Estimates, from a fitted model

Columns: ML-estimated shear modulus [GPa]; ML-estimated bulk modulus [GPa]; ML-estimated Debye temperature Θ_D [K]; ML-estimated thermal conductivity [W/(m K)]
Ca3Co2Ge3O12 | 80 152 584 4.93
TlVCl6 [R-3] | 7.9 15.6 164 0.68
K2RbPtBr7 | 6.4 12.9 127 0.495
Mg0.982Zn0.018O2H2 [P-3m1, trigonal] | 37.2 41.4 580 14.3
In2PN | 42.5 91 324 25.7
CaTiV | 22.2 50 284 11.0
potassium hexahydridoaluminate | 14.8 22.1 378 2.48
Tb2SrIn2Te7 | 17.2 33.4 172 0.57
Sr2Si3Pt [P6/mmm] | 44.5 71 324 13.2
SiSe1.8S0.2 | 7.6 15.0 159 2.72
Er2InGe2 | 33.8 76 230 12.2
SrMnB2H10 | 17.5 30.3 389 2.04
MnAlCl2 | 13.3 22.5 231 3.17
MnPdSi | 53 120 343 10.3
WSO4 | 22.7 32.5 271 3.46
Cd3SnTe4 | 14.5 32.9 159 0.86
Yb3InO6 | 65 159 396 4.96
Cu2Ga0.24Ge0.76Se3 [Imm2, orthorhombic] | 23.7 55 250 1.70
magnesium hexafluorostannate | 30.5 17.0 363 6.3
C0.99B0.01 | 494 425 2090 1305
Ta4AlN3 | 125 284 392 15.3
GdCu2N2 | 61 138 359 7.1
Gd2Mn2O7 | 100 203 526 4.23
CaGd5Y9Ga2O25 | 67 150 456 2.66